F-43m SiGe (110)/P-3m1 MgAl<sub>2</sub>C<sub>2</sub> (10-11) heterojunction
functional: ML-r²SCAN+rVV10 with HSE06 band edges
valence offset (film less substrate): 0.39 eV

Pnma LaYO<sub>3</sub> (100)/Pnma CaSnO<sub>3</sub> (100) heterojunction, coincidence cell 2
functional: ML-r²SCAN+rVV10 with HSE06 band edges
valence offset (film less substrate): 0.60 eV

P-3m1 Ge<sub>2</sub>As<sub>2</sub>Te<sub>5</sub> (0001)/Fd-3m Ge (110) heterojunction
functional: ML-r²SCAN+rVV10 with HSE06 band edges
valence offset (film less substrate): -0.25 eV

Sr2GeSe4(010)/BaSnF6(01-12) heterointerface
functional: ML-r²SCAN+rVV10 with HSE06 band edges
valence offset (film less substrate): 5.68 eV

I-42m NiSi<sub>3</sub>P<sub>4</sub> (102)/Fd-3m Si (110) heterojunction
functional: ML-r²SCAN+rVV10 with HSE06 band edges
valence offset (film less substrate): 0.31 eV

P6<sub>3</sub>/mmc WSe<sub>2</sub> (0001)/Fm-3m NaI (100) heterojunction, coincidence cell 3
functional: ML-r²SCAN+rVV10 with HSE06 band edges
valence offset (film less substrate): 1.05 eV

F-43m BeS (110)/R-3m RbLuS<sub>2</sub> (10-11) heterojunction, coincidence cell 2
functional: ML-r²SCAN+rVV10 with HSE06 band edges
valence offset (film less substrate): -0.85 eV

Fm-3m BaO(100) on R-3m Ba2PCl(0001)
functional: ML-r²SCAN+rVV10 with HSE06 band edges
valence offset (film less substrate): -0.06 eV

P4mm BaTiO<sub>3</sub> (110)/P3<sub>1</sub>21 AlPO<sub>4</sub> (10-10) heterojunction
functional: ML-r²SCAN+rVV10 with HSE06 band edges
valence offset (film less substrate): 2.65 eV

Fm-3m KF (100)/R3m BaTiO<sub>3</sub> (11-20) heterojunction, coincidence cell 2
functional: ML-r²SCAN+rVV10 with HSE06 band edges
valence offset (film less substrate): -2.43 eV

I4/mmm Ba<sub>3</sub>In<sub>2</sub>O<sub>6</sub> (001)/I-42d CuGaS<sub>2</sub> (101) heterojunction
functional: ML-r²SCAN+rVV10 with HSE06 band edges
valence offset (film less substrate): -1.00 eV

Fm-3m CaO (100)/Cmc2<sub>1</sub> BaMgF<sub>4</sub> (010) heterojunction
functional: ML-r²SCAN+rVV10 with HSE06 band edges
valence offset (film less substrate): 4.53 eV

P6<sub>3</sub>/mmc MoTe<sub>2</sub> (0001)/Fd-3m C (111) heterojunction
functional: ML-r²SCAN+rVV10 with HSE06 band edges
valence offset (film less substrate): 1.01 eV

P-4m2 CdZnTe<sub>2</sub> (100) [zincblende (110)]/R-3c Ga<sub>2</sub>O<sub>3</sub> (0001) heterojunction
functional: ML-r²SCAN+rVV10 with HSE06 band edges
valence offset (film less substrate): 2.49 eV

Fm-3m NaBr (110)/Cmc2<sub>1</sub> Mg<sub>2</sub>PN<sub>3</sub> (100) heterojunction
functional: ML-r²SCAN+rVV10 with HSE06 band edges
valence offset (film less substrate): -2.15 eV

P-3m1 Ge<sub>2</sub>Sb<sub>2</sub>Te<sub>5</sub> (0001)/F-43m ZnSe (110) heterojunction
functional: ML-r²SCAN+rVV10 with HSE06 band edges
valence offset (film less substrate): 1.33 eV